Machine-learning estimates for possibly hypothetical materials (not first-principles results).

Formula	Symmetry	Functional	Elastic constant C$_{11}$ [GPa]
Ba3La15Y8Zr4	P63/mmc	ML-DFT-r2SCAN	56
MoNiZn2	F-43m	ML-DFT-r2SCAN	221
Ag2PtGeSe4	P1	ML-DFT-r2SCAN	80
Sb$_2$Pt$_3$GaAl$_4$	P$\bar{4}$m2	ML-DFT-r2SCAN	169
Ag$_3$Rh$_{13}$W$_2$O$_{24}$	Cm	ML-DFT-r2SCAN	263
CaSr$_4$Co	R3m	ML-DFT-r2SCAN	26
GaCuSn$_4$	I4/mcm	ML-DFT-r2SCAN	83
Ta$_3$Co$_3$NiMo$_{12}$Pt$_6$	Pm$\bar{3}$m	ML-DFT-r2SCAN	418
Zr$_7$Al$_2$Se$_2$	Imm2	ML-DFT-r2SCAN	178
Mg$_2$ZrSn$_3$	Cmmm	ML-DFT-r2SCAN	101
Mg4Ta5Sb2Pt5	Cm	ML-DFT-r2SCAN	255
BaYAgTe$_3$	P2$_1$/m	ML-r2SCAN+rVV10	59